In place of calculations or measurements, all entries below give a machine-learned model's estimate of what the named method would yield. Some random noise has been added.

When a single Be atom replacing Si at the interface that Si(001) forms with Ti2Ga3 (relaxed from COD 1522704) (remark: an idealized interface) is treated with ML-r2SCAN, the interfacial segregation energy (energy at the preferred interface site, taking the semiconductor interior as zero) is about -2.3 eV.
Result for an extra Li atom between lattice sites with one Br atom in place of a host Si atom as its nearest neighbour in SiGe, ordered as zinc blende (the real alloy is random) (remark: all defects neutral), ML-HSE06 level, defect-pair binding energy: 1.2 eV.
Modelling an interface holding 7.9 C atoms per square nanometre between Ru(0001) and matlockite-type BiOCl(001) (remark: not checked against measurements) with ML-r2SCAN, one finds that the work of separation after relaxation is about 0.10 J/m².
For the ScNi2Ga/Si(001) heterointerface hosting one Co atom in an interstitial position (remark: an idealized interface), ML-r2SCAN gives the bulk-to-interface segregation energy as about -2.1 eV.
Here the interfacial segregation energy for one Be atom in place of a host Ge atom at the interface of La5Si3 on Ge(001) (remark: an idealized interface) is given by ML-r2SCAN as about -1.6 eV.
Checked the ML-r2SCAN relaxed film-substrate work of separation for Pd(001) bonded to rutile-type RuO2(101) with 0.70 ML of B in between (remark: not checked against measurements) and got about 2.4 J/m2.
With ML-HSE06, the neutral-state binding energy for a complex of Sn occupying one Ge site and Na at an interstitial site at nearest-neighbour separation in SiGe, ordered as zinc blende (the real alloy is random) is 0.5 eV.
ML-r2SCAN predicts the segregation energy (best interface site versus semiconductor bulk, negative values favour pile-up) for a single Ni interstitial at the plane of contact between Ir and Si(110) (remark: an idealized interface) to be about -1.52 eV.
ML-r2SCAN predicts the best-site segregation energy for Ba (bcc) on Si(001) with interstitial Ru at the interface (remark: an idealized interface) to be about -1.58 eV.
The ML-r2SCAN segregation energy (negative when the best interface site is more stable than a site inside the semiconductor) for a single Nb interstitial at the Bi/Si(111) interface (remark: an idealized interface) is -0.4 eV.
According to ML-HSE06, the defect binding energy (pair and separate parts all uncharged, positive means bound) for a complex of substitutional Sr and an extra Ni atom between lattice sites at nearest-neighbour separation in germanium equals 1.8 eV.
In this work, the interface segregation energy (referenced to the dopant inside the semiconductor, negative if the best interface site attracts it) for interstitial Fe at the interface that SiGe(001) forms with amorphous La0.9Ga0.1O1.5 (remark: an idealized interface; a learned potential made the glass) at the ML-r2SCAN level is -0.1 eV.
Modelling an interface holding B impurities at 1.0e15 cm⁻² between Cu(111) and RuO2(110) (rutile structure) (remark: not checked against measurements) with ML-r2SCAN, one finds that the relaxed separation work is 2.00 J/m².
For the neutral-state binding energy for an extra Li atom between lattice sites and the Co_i defect in adjacent positions in the silicon lattice, the ML-HSE06 value is 1.3 eV.
The table lists the ML-HSE06 pairwise binding energy for W substituting for Ge adjacent to O on the Ge sublattice in SiGe (F-43m) (remark: all defects neutral) as about 0.7 eV.
We report the ML-r2SCAN+rVV10 work of adhesion (energy per area to part the interface into relaxed surfaces, leaving the impurity where the energy is lower) for the K(110)/WSi2(001) (molybdenum disilicide structure) junction incorporating 5.7 atoms of B per square nanometre (remark: this method has passed no lab check, and failed one on pairs that react) as about 1.5 J/m².
System: Na(110) in contact with N-ended TaN(11-21) (ε-TaN structure) across an interface containing Cl at 1/2 monolayer coverage (remark: not checked against measurements); functional: ML-r2SCAN; separation energy per unit area (after relaxation, impurity kept on the side that minimizes the energy): 1.44 J/m2.
